Surrogate-model predictions

crystal; functional; interfacial work of separation [J/m2]
TaRu (101) [P4/mmm]/LaMg (110) [Pm-3m]; surrogate r2SCAN+rVV10; 2.81